Estimated by a model fitted to DFT

Formula, Theory, Remark, W_sep [J/m^2]
Im-3m Mo(111) on Cmcm YSi(010), ML-r2SCAN+rVV10, -, 3.2
Sb (0001) on top of SnO₂ (101), ML-r2SCAN+rVV10, this method failed a lab check: a work of adhesion's change between two substrates, 0.6